Within ML-r²SCAN+U, BaYMgF$_{7}$ (space group C2) is found to have an elastic stiffness C44 of 25 GPa.
Cs$_{2}$SiGe$_{2}$I$_{8}$ (space group P2$_{1}$) was studied in ML-r²SCAN+rVV10, where its elastic stiffness C44 equals 5 GPa.
Pd$_{5}$AuSb$_{2}$ (space group Immm) was studied in ML-r²SCAN, where its elastic stiffness C44 equals 32 GPa.
Within ML-r²SCAN+U, Sr$_{2}$FeGe$_{2}$O$_{7}$ (space group P2$_{1}$2$_{1}$2) is found to have an elastic stiffness C44 of 29 GPa.